Estimated by a model fitted to DFT

- diamond cubic Si [Fd-3m], Au on Si's site next to Au on Si's site: estimated HSE (remark: shallow levels aren't counted) (+/0) charge transition level above the VBM 0.07 eV
- ferroelectric orthorhombic hafnium(IV) oxide, vacancy–niobium complex (VO–NbHf): ML-HSE (remark: shallow levels aren't counted) (0/-) charge transition level below the CBM 1.52 eV
- 3C-carborundum [F-43m], potassium–nitrogen complex (K_i–N_C): surrogate HSE pair binding energy ((N_C–K_i)^•• from N_C^• + K_i^•, isolated defects minus complex) -0.51 eV
- GaN (gallium mononitride), sodium–gallium complex (NaGa–GaN): ML-predicted HSE pair binding energy ((Ga_N–Na_Ga)′ from Ga_N^• + Na_Ga′′, isolated defects minus complex) 2.05 eV
- sapphire (aluminum(III) oxide), antimony–lutetium complex (SbAl–LuAl): ML-estimated HSE pair binding energy (neutral defects, isolated defects minus complex) 0.27 eV